Estimates, from a fitted model

# ML-estimated formation enthalpy [eV atom⁻¹]; ML-estimated highest zone-center phonon frequency [THz]
Cl$_3$N is 0.09 30
Mn1.98Zn2.02 is -0.13 6.5
Ba$_{1.7}$Na$_{0.94}$Sr$_{0.3}$AgTe$_{4.08}$ (P4/mmm) is -1.2 5.3
MgH$_8$Br$_2$O$_4$ (Pbcn) is -1.3 100
NbP2 is -0.77 14
Ni$_2$ZnCl$_6$ is -1.2 11
Cu$_3$Ti$_3$SrSiF$_{24}$ is -3.1 24
As5S4 is -0.15 12
Y$_4$Yb$_5$ is -0.02 4.0
Mo4O7 (P-1) is -2.0 22
Sr$_5$Sb$_3$O$_{12}$ (P$\bar{1}$) is -2.6 23
Bi$_{0.35}$Sc$_{0.65}$H$_3$ is -0.17 58
Tl$_{0.912}$Li$_{0.048}$InTe$_2$ is -0.41 6.4
Ge2Cu is 0.02 7.4
HfAl0.98Zn2.02 is -0.40 8.6
EuKCl$_3$ is -2.6 6.7